Surrogate-model predictions

{"compound": "copper diselenide (001) (Pnnm) grown on carbon(100) (Fd3̄m)", "method": "ML-estimated r2SCAN+rVV10", "remark": "this method failed a lab check: work of separation", "work of separation (WoS) [J m⁻²]": 1.52}
{"compound": "magnesium(0001)/orthorhombic perovskite-type calcium zirconate (001) interface", "method": "ML-estimated r2SCAN+rVV10", "remark": "this method failed a lab check: a work of adhesion's change between two substrates", "interfacial cleavage energy [J m⁻²]": 0.95}
{"compound": "Pm-3m HfRu(110) on I-42d AgAlTe2(101)", "method": "ML-estimated r2SCAN+rVV10", "remark": "this method failed a lab check: work of separation", "work of separation (WoS) [J m⁻²]": 2.03}
{"compound": "Cu₃Al(021) (Pmmn) grown on Ge₂As₂Te₅(0001) (P3̄m1)", "method": "ML-estimated r2SCAN+rVV10", "remark": "this method failed a lab check: work of separation", "work of separation (WoS) [J m⁻²]": 0.99}
{"compound": "lanthanum yttrium oxide (110) (Pnma) grown on magnesium germanium phosphide (100) (I4̄2d)", "method": "ML-estimated r2SCAN+rVV10", "work of separation (WoS) [J m⁻²]": 1.58}
{"compound": "Ti₂AlN(101̄0) (P6₃/mmc) grown on sodium iodide (100) (Fm3̄m)", "method": "ML-estimated r2SCAN+rVV10", "remark": "this method failed a lab check: work of separation", "work of separation (WoS) [J m⁻²]": 0.36}
{"compound": "zinc(0001) (P6₃/mmc) grown on Ir₄Si₅(001) (P2₁/m)", "method": "ML-estimated r2SCAN+rVV10", "work of separation (WoS) [J m⁻²]": 2.23}
{"compound": "Ce(111) on Ta-ended TaN(0001) (tungsten carbide structure)", "method": "ML-estimated r2SCAN+rVV10", "remark": "this method has passed no lab check, and failed one on pairs that react", "interfacial cleavage energy [J m⁻²]": 3.64}
{"compound": "Im-3m W(100) on F-43m ZnS(110)", "method": "ML-estimated r2SCAN+rVV10", "remark": "this method failed a lab check: work of separation", "work of separation (WoS) [J m⁻²]": 2.46}
{"compound": "cadmium fluoride (110) (Fm3̄m) grown on bismuth stannate (110) (Fd3̄m)", "method": "ML-estimated r2SCAN+rVV10", "work of separation (WoS) [J m⁻²]": 0.91}
{"compound": "Fm-3m ZrC(100) on Cmce KO(110)", "method": "ML-estimated r2SCAN+rVV10", "remark": "this method failed a lab check: work of separation", "work of separation (WoS) [J m⁻²]": 0.8}
{"compound": "germanium difluoride (011) (P2₁2₁2₁) grown on RbNdS₂(101̄4) (R3̄m)", "method": "ML-estimated r2SCAN+rVV10", "work of separation (WoS) [J m⁻²]": 0.86}
{"compound": "Pnnm Ti2Se(010) on P-3m1 PdTe2(0001)", "method": "ML-estimated r2SCAN+rVV10", "work of separation (WoS) [J m⁻²]": 2.16}
{"compound": "LaPb₃(110) (Pm3̄m) grown on zirconium(0001) (P6₃/mmc)", "method": "ML-estimated r2SCAN+rVV10", "work of separation (WoS) [J m⁻²]": 2.33}
{"compound": "rhenium(101̄0) (P6₃/mmc) grown on magnesium antimonate (100) (P4₂/mnm)", "method": "ML-estimated r2SCAN+rVV10", "remark": "this method failed a lab check: work of separation", "work of separation (WoS) [J m⁻²]": 3.08}
{"compound": "Sc₅Ge₃(101̄0) (P6₃/mcm) grown on zirconium digermanide (010) (Cmcm)", "method": "ML-estimated r2SCAN+rVV10", "work of separation (WoS) [J m⁻²]": 3.15}
{"compound": "copper(100) (Fm3̄m) grown on dysprosium chloride (021) (Cmcm)", "method": "ML-estimated r2SCAN+rVV10", "remark": "this method failed a lab check: work of separation", "work of separation (WoS) [J m⁻²]": 0.62}
{"compound": "titanium diboride (101̄1) (P6/mmm) grown on lanthanum indate (100) (Pnma)", "method": "ML-estimated r2SCAN+rVV10", "remark": "this method failed a lab check: work of separation", "work of separation (WoS) [J m⁻²]": 2.22}
{"compound": "Pa-3 MgSe2(100) on I-42d ZnSnSb2(100)", "method": "ML-estimated r2SCAN+rVV10", "work of separation (WoS) [J m⁻²]": 0.48}
{"compound": "lanthanum dihydride (111) (Fm3̄m) grown on ruthenium dioxide (110) (P4₂/mnm)", "method": "ML-estimated r2SCAN+rVV10", "work of separation (WoS) [J m⁻²]": 4.16}
{"compound": "P4/nmm ZrS(001) on C2/m As2Te3(201)", "method": "ML-estimated r2SCAN+rVV10", "remark": "this method failed a lab check: work of separation", "work of separation (WoS) [J m⁻²]": 0.46}
{"compound": "Pnma Ca3AsN(100) on F-43m BeTe(110)", "method": "ML-estimated r2SCAN+rVV10", "work of separation (WoS) [J m⁻²]": 0.35}
{"compound": "Fd-3m Bi2Ir2O7(100) on Pm-3m Ni3Ge(100)", "method": "ML-estimated r2SCAN+rVV10", "work of separation (WoS) [J m⁻²]": 2.56}
{"compound": "bismuth ruthenate (100) (Fd3̄m) grown on Sr₂Sn(100) (Pnma)", "method": "ML-estimated r2SCAN+rVV10", "remark": "this method failed a lab check: work of separation", "work of separation (WoS) [J m⁻²]": 2.78}
{"compound": "magnesium sulfide (100) (Fm3̄m) grown on BST50(110) (I4mm) [perovskite (100)]", "method": "ML-estimated r2SCAN+rVV10", "work of separation (WoS) [J m⁻²]": 0.57}
{"compound": "ruthenium(0001) (P6₃/mmc) grown on beryllium sulfide (111)B (F4̄3m)", "method": "ML-estimated r2SCAN+rVV10", "remark": "this method failed a lab check: work of separation", "work of separation (WoS) [J m⁻²]": 1.45}
{"compound": "Cu(001) on Na2O(110) (antifluorite structure)", "method": "ML-estimated r2SCAN+rVV10", "remark": "this method failed a lab check: a work of adhesion's change between two substrates", "interfacial cleavage energy [J m⁻²]": 1.1}
{"compound": "Ni₂In₃(101̄0) (P3̄m1) grown on NdZn(111) (Pm3̄m)", "method": "ML-estimated r2SCAN+rVV10", "work of separation (WoS) [J m⁻²]": 2.75}
{"compound": "zirconia(110) (Fm3̄m) grown on TbNiSb(110) (F4̄3m)", "method": "ML-estimated r2SCAN+rVV10", "work of separation (WoS) [J m⁻²]": 1.67}
{"compound": "Rh(111) on Hf-ended SrHfO3(010) (orthorhombic perovskite structure)", "method": "ML-estimated r2SCAN+rVV10", "remark": "this method failed a lab check: a work of adhesion's change between two substrates", "interfacial cleavage energy [J m⁻²]": 1.67}
{"compound": "BaMoO₃(100) (Pm3̄m) grown on barium trisulfide (100) (P4̄2₁m)", "method": "ML-estimated r2SCAN+rVV10", "remark": "this method failed a lab check: work of separation", "work of separation (WoS) [J m⁻²]": 1.23}
{"compound": "copper(100) (Fm3̄m) grown on zinc antimonate (100) (P4₂/mnm)", "method": "ML-estimated r2SCAN+rVV10", "remark": "this method failed a lab check: work of separation", "work of separation (WoS) [J m⁻²]": 1.7}